# Values estimated by a neural network

| Formula | Symmetry | Method | L* (CIELAB colour) |
|---|---|---|---|
| monoclinic Pd2Ga4Bi3 | #12 | ML-r2SCAN | 86 |
| hexagonal BaSr2Al5 | #194 | ML-r2SCAN | 78 |
| tetragonal Pd6Tl2H | #123 | ML-r2SCAN | 83 |
| orthorhombic Ho5Nb6Pd | #71 | ML-r2SCAN | 81 |
| Sc6W2SbPd3 | C2/m | ML-r2SCAN | 77 |
| LaAuGa3 | I4mm | ML-r2SCAN | 81 |
| tetragonal Ba2PdAsO | #123 | ML-r2SCAN+rVV10 | 62 |
| tetragonal MgTi4Ir5 | #123 | ML-r2SCAN | 77 |